# Learned estimates of DFT results for materials that may not exist (not calculations)

## (010)-oriented BInN2 surface in Pmc21, #26
ML-r2SCAN+rVV10 results
ionization energy: 5.1 eV